formula, symmetry, case, functional, remark, result
SnP2S6, R3, -, ML-HSE06, -, electronic contribution to the dielectric constant 5.93
C10H5NLi3, P-1, -, ML-r²SCAN+rVV10, -, electron band mass 2.49 mₑ
Y2NiSiO6, C2/m, -, ML-r²SCAN+U and HSE06, -, electronic contribution to the dielectric constant 3.94
Sm2TaC2N, P-3m1, -, ML-r²SCAN, -, enthalpy of formation -0.90 eV per atom
Cs3RbBe6PbF18, C2, at 300 K, ML-r²SCAN, -, lattice thermal conductivity without isotope scattering 0.54 W/m·K
Li3SbSe3, Pna21, -, ML-HSE06, -, electronic contribution to the dielectric constant 5.56
Ba5Al8B3S22, I4mm, "(101) surface, from the bulk band edges", ML-HSE06, -, valence band maximum below the vacuum level 6.20 eV
Zn3Hf4N7, I-43m, -, ML-r²SCAN, -, ρ(300 K) 87 uOhm cm
NiSn2O5, Cmc21, -, ML-r²SCAN+U, -, enthalpy of formation -1.71 eV per atom
Pt9InSn17, I-4m2, -, ML-r²SCAN, -, B0 105 GPa
P63/mmc PtSb(10-11) on Fm-3m NiSi2(111), -, -, ML-r²SCAN+rVV10, this method failed a lab check, work of separation per unit area 2.35 J m-2
Ba4GeAs4(110) slab, P42/nmc, -, ML-RPBE, -, adsorption energy of OH calculated with the RPBE functional -0.40 eV
cobalt containing dissolved oxygen at 850 kelvin, -, -, ML-r²SCAN, -, segregation free energy at grain boundaries (ΔF_seg) -0.99 eV
Ba5Bi2Mo3Ir5O30, P21/m, -, ML-r²SCAN, -, enthalpy of formation -1.85 eV per atom
Li13P4N10F3, Fm-3m, -, ML-HSE06, -, estimated band gap 4.75 eV
ScInF4, C2/c, oxygen on the fluorine site, ML-r²SCAN with HSE06 band edges, further charges may be stable, E(-1/0) - E_VBM 0.93 eV